Machine-learning estimates, not calculations

Q: What does surrogate r2SCAN+rVV10 give for Ba(110) on top of NaTaO3(120) (orthorhombic perovskite type) (remark: this method failed a lab check: a work of adhesion's change between two substrates)?
A: The work of separation is 1.08 J/m².

Q: What does surrogate r2SCAN+rVV10 give for tetragonal TiAl3(112) on top of tetragonal Ta5Si3(101)?
A: The work of separation is 3.67 J/m².

Q: What does surrogate r2SCAN+rVV10 give for orthorhombic BiTi8O7(010) on top of cubic NbO(100)?
A: The work of separation is 2.84 J/m².

Q: What does surrogate r2SCAN+rVV10 give for Fd-3m MgCu2(100) on P4/mmm PdHg(111)?
A: The work of separation is 2.73 J/m².

Q: What does surrogate r2SCAN+rVV10 give for Pnma PtSi(100) on P63/mmc Ru2B3(10-12)?
A: The work of separation is 3.4 J/m².

Task: estimate the surrogate r2SCAN+rVV10 result for orthorhombic Ag2BaSnS4(001) on top of cubic ZnTe(110).
Answer: work of separation 0.32 J/m²

Task: estimate the surrogate r2SCAN+rVV10 result for face-centered cubic Al(100) on top of hexagonal PdTe(10-10).
Answer: work of separation 1.8 J/m²

Q: What does surrogate r2SCAN+rVV10 give for Ir(111) on top of ZrSi2(001) (C49 type) (remark: this method has passed no lab check, and failed one on pairs that react)?
A: The work of separation is 4.33 J/m².

Q: What does surrogate r2SCAN+rVV10 give for hexagonal La(0001) on top of rhombohedral BaTiF6(11-20) (remark: this method failed a lab check: work of separation)?
A: The work of separation is 1.17 J/m².

Task: estimate the surrogate r2SCAN+rVV10 result for Al(111) on top of IrO2(110) (rutile type) (remark: this method has passed no lab check, and failed one on pairs that react).
Answer: work of separation 3.52 J/m²

Q: What does surrogate r2SCAN+rVV10 give for P21/c MoO2(010) on Fm-3m LaSb(100)?
A: The work of separation is 1.24 J/m².

Task: estimate the surrogate r2SCAN+rVV10 result for I41/amd HfSiO4(110) on Pnma NdBO3(011).
Answer: work of separation 1.07 J/m²